Values estimated by a neural network for real and hypothetical materials

## Ba2ZrTiN4 (space group P4/nmm), (001) surface
ML-DFT-r2SCAN results
E_vac − E_VBM: 2.07 eV

## AgCuIn2S4 (space group P21), (013) surface
ML-DFT-r2SCAN results
E_vac − E_VBM: 5.44 eV

## Rb2Ca3H8 (space group C2/m), (31-1) surface
ML-DFT-r2SCAN results
E_vac − E_VBM: 4.65 eV

## ZrCu14W7O30 (space group C2/c), (110) face
ML-DFT-r2SCAN results
E_vac − E_VBM: 5.47 eV

## BaTiS3 (space group Pna21), (110) surface
ML-r2SCAN+rVV10 results
E_vac − E_VBM: 5.29 eV

## CsRb2Ho(PO4)2 (space group P-3m1), (0001) face
ML-DFT-r2SCAN results
remark: 4f levels left out
E_vac − E_VBM: 5.26 eV

## TlBiS2 (space group P63/mmc), (0001) surface
ML-r2SCAN+rVV10 results
E_vac − E_VBM: 4.41 eV

## Mg2Al2TeSe4 (space group P-3m1), (0001) face
ML-r2SCAN+rVV10 results
E_vac − E_VBM: 4.48 eV